| compound | space group | case | functional | remark | result |
|---|---|---|---|---|---|
| Cu(111) deposited on NaF(001) (rock salt type) | - | - | ML-r2SCAN+rVV10 | this method failed a lab check | W_sep 0.37 J m-2 |
| cubic ZnGa₂O₄(100) on a fcc Au(111) substrate, fit 2 | - | - | ML-r2SCAN+rVV10 | this method failed a lab check | W_sep 1.24 J m-2 |
| Mg2CuF6 | C2/c | (010) surface, from the bulk band edges | ML-r2SCAN meta-GGA | - | ionization energy 7.59 eV |
| Zn₃(PSe₄)₂ | C2 | - | ML-HSE06 hybrid DFT | - | predicted electronic band gap 2.15 eV |